Surrogate-model predictions

ML-DFT-HSE06 run on cubic gallium arsenide, Be_Ga–Sr_Ga center finished: binding energy (positive if they attract) (Be_Ga(-1) + Sr_Ga(-1) → Be_Ga–Sr_Ga(-2)) = -0.05 eV
ML-DFT-HSE06 run on β-gallium oxide, Nb_Ga–Li_i center (remark: shallow levels aren't counted) finished: transition level above valence band (+3/+2) = 2.46 eV
ML-predicted DFT-HSE06 run on rutile germanium dioxide (P42/mnm), C_O–Cu_i center (remark: shallow levels aren't counted) finished: transition level above valence band (+7/+6) = 0.18 eV
ML-predicted DFT-HSE06 run on alpha-quartz silica (P3221), B_Si–Zn_Si center finished: binding energy (positive if they attract) (Fermi level at the conduction band's bottom) = -1.76 eV
ML-DFT-HSE06 run on rutile TiO2 (P42/mnm), Be on Ti's site next to interstitial F finished: binding energy (positive if they attract) (Be_Ti(0) + F_i(-1) → Be_Ti–F_i(-1)) = 0.98 eV
ML-predicted DFT-HSE06 run on 4H-SiC (P63mc), C on Si's site next to In on C's site (remark: shallow levels aren't counted) finished: transition level above valence band (+1/0) = 1.05 eV
ML-predicted DFT-HSE06 run on wurtzite aluminum nitride, C_Al–Co_i center finished: binding energy (positive if they attract) (C_Al(+1) + Co_i(+2) → C_Al–Co_i(+3)) = 0.19 eV
estimated DFT-r2SCAN run on AlAs (F-43m), Nb migration by the interstitial mechanism, zinc-blende, charge +1 finished: migration barrier = 1.63 eV